{"compound": "V5Si3 on 3C-SiC(110)", "method": "ML-r²SCAN", "interfacial energy [J m⁻²]": 2.76}
{"compound": "AlN (000-1)/NbCr2 interface", "method": "ML-r²SCAN", "interfacial energy [J m⁻²]": 2.73}
{"compound": "MoSi2 on Ga2AsSb(001)", "method": "ML-r²SCAN", "interfacial energy [J m⁻²]": 1.86}
{"compound": "F-terminated diamond (110)/EuSi2 interface", "method": "ML-r²SCAN", "interfacial energy [J m⁻²]": -4.81}
{"compound": "HfSi on ZnTe(001)", "method": "ML-r²SCAN", "interfacial energy [J m⁻²]": 1.00}
{"compound": "Si (111)/PdSn4 interface, with interfacial Y", "method": "ML-r²SCAN", "interfacial energy [J m⁻²]": 0.16}
{"compound": "Hf5Si3 on CdTe(001)", "method": "ML-r²SCAN", "interfacial energy [J m⁻²]": 0.50}
{"compound": "AlGaN2 (0001)/Mo2N interface", "method": "ML-r²SCAN", "interfacial energy [J m⁻²]": 1.25}
{"compound": "GaSb (110)/PdSn interface", "method": "ML-r²SCAN", "interfacial energy [J m⁻²]": 0.57}
{"compound": "Ge (110)/ZrB2 interface", "method": "ML-r²SCAN", "interfacial energy [J m⁻²]": 1.64}
{"compound": "AlAs (110)/Ni interface", "method": "ML-r²SCAN", "interfacial energy [J m⁻²]": 0.89}
{"compound": "diamond (111)/YH2 interface", "method": "ML-r²SCAN", "interfacial energy [J m⁻²]": 2.63}
{"compound": "Hf2Ga3 on InAlAs2(110)", "method": "ML-r²SCAN", "interfacial energy [J m⁻²]": 0.84}
{"compound": "Ga2AsSb (001)/TiZn2 interface", "method": "ML-r²SCAN", "interfacial energy [J m⁻²]": 0.56}
{"compound": "Si (100)/MoNi3 interface", "method": "ML-r²SCAN", "interfacial energy [J m⁻²]": -0.30}
{"compound": "W on GaN(0001)", "method": "ML-r²SCAN", "interfacial energy [J m⁻²]": 2.03}
{"compound": "CdTe (001)/Zr3Cu4Si2 interface", "method": "ML-r²SCAN", "interfacial energy [J m⁻²]": 0.44}
{"compound": "GaSb (110)/NiAs interface", "method": "ML-r²SCAN", "interfacial energy [J m⁻²]": 0.68}
{"compound": "GaP (110)/ZrIr2 interface", "method": "ML-r²SCAN", "interfacial energy [J m⁻²]": 0.63}
{"compound": "4H-SiC (000-1)/Li interface", "method": "ML-r²SCAN", "interfacial energy [J m⁻²]": 1.14}
{"compound": "InP3 on Ge(111)", "method": "ML-r²SCAN", "interfacial energy [J m⁻²]": 0.58}
{"compound": "ZnTe (110)/Hf5Sn3 interface", "method": "ML-r²SCAN", "interfacial energy [J m⁻²]": 0.50}
{"compound": "InP (100)/FeB4 interface", "method": "ML-r²SCAN", "interfacial energy [J m⁻²]": 1.69}
{"compound": "InAlAs2 (001)/VPd3 interface", "method": "ML-r²SCAN", "interfacial energy [J m⁻²]": 0.23}
{"compound": "H-terminated diamond (100)/MoSi2 interface", "method": "ML-r²SCAN", "interfacial energy [J m⁻²]": 2.54}
{"compound": "Ge (110)/Nb3Ir interface", "method": "ML-r²SCAN", "interfacial energy [J m⁻²]": 0.82}
{"compound": "LaOs2 on AlN(000-1)", "method": "ML-r²SCAN", "interfacial energy [J m⁻²]": 1.42}
{"compound": "α-Ga2O3 (0001)/Fe2CuGe2 interface", "method": "ML-r²SCAN", "interfacial energy [J m⁻²]": 1.67}
{"compound": "InAs (100)/Mo2B interface", "method": "ML-r²SCAN", "interfacial energy [J m⁻²]": 1.52}
{"compound": "CdZnTe2 (110)/Ta interface", "method": "ML-r²SCAN", "interfacial energy [J m⁻²]": 0.90}
{"compound": "CuS2 on SiGe(001)", "method": "ML-r²SCAN", "interfacial energy [J m⁻²]": -0.22}
{"compound": "3C-SiC (110)/Pt2Ge interface", "method": "ML-r²SCAN", "interfacial energy [J m⁻²]": 0.94}